Estimated by a model fitted to DFT

| compound | space group | case | functional | remark | result |
|---|---|---|---|---|---|
| alpha-Al₂O₃ | No. 167 | Cr interstitial complexed with the Mn interstitial | ML-HSE06 hybrid DFT | - | Eb (> 0 is attractive) for (Crᵢ-Mnᵢ)••• from Crᵢ• + Mnᵢ•• 0.06 eV |
| rhombohedral LaAlO₃ | No. 167 | Si atom occupying an Al lattice site complexed with the Li interstitial | estimated HSE06 hybrid DFT | - | Eb (> 0 is attractive) for (Si_{Al}-Liᵢ)•• from Si_{Al}• + Liᵢ• -0.02 eV |
| C | Fd-3m | F on C's site next to Si on C's site | ML-HSE06 hybrid DFT | - | Eb (> 0 is attractive) for (F_{C}-Si_{C})•• from F_{C}•• + Si_{C}× 1.92 eV |
| monoclinic InGaZnO₄ | No. 10 | Hf atom occupying an In lattice site complexed with a P atom occupying a Zn lattice site, an ordered alloy | ML-estimated HSE06 hybrid DFT | shallow levels aren't counted | (4+/2+) level relative to the valence band maximum 2.07 eV |